{"compound": "Ca2CdAsP", "space_group": "Cmc2_1, No. 36", "system": "temperature: 300", "method": "ML-r²SCAN+rVV10", "lattice contribution to the thermal conductivity at 300 K (directional average, single isotope per element, r2SCAN + BTE) [W m-1 K-1]": 2.4}
{"compound": "LiPaRu2O2F8", "space_group": "Cm, No. 8", "method": "ML-HSE", "estimated energy gap [eV]": 1.8}
{"compound": "a-GeSbSe (atomic ratio Ge:Sb:Se = 34:6:60)", "method": "ML-r²SCAN+rVV10", "remark": "a learned potential made the glass", "volumetric mass density [g/cc]": 4.5}
{"compound": "CuZn(110) on NbC(110) (rock salt structure)", "method": "ML-r²SCAN+rVV10", "remark": "this method failed a lab check", "W_sep [J/m^2]": 3.3}